Rough figures, taken from calculations and perturbed at random

| Crystal | Space group | System | Theory | Result |
|---|---|---|---|---|
| monoclinic HfO2 | P21/c | N on O's site next to Ti on Hf's site | approximate HSE06 | ε(+2/-1) above the valence band maximum 1.66 eV |
| Hf0.5Zr0.5O2 in hafnia's polar orthorhombic form, with Hf and Zr in alternate (001) planes | - | nearest-neighbour configuration of La at a site normally held by Hf and F occupying one O site | approximate HSE06 | energy of the 0/-1 transition above the valence band top 4.9 eV |
| θ-Al2O3 | C2/m | N_O substitutional defect as a nearest neighbour of Ga on the Al sublattice | approximate HSE06 | transition level for +3/+1 relative to the VBM 0.21 eV |
| 4H-SiC | P63mc | nearest-neighbor pair of substitutional sulfur on the carbon sublattice and sulfur substituting for carbon | approximate HSE06 | ε(+2/+1) above the valence band maximum 3.14 eV |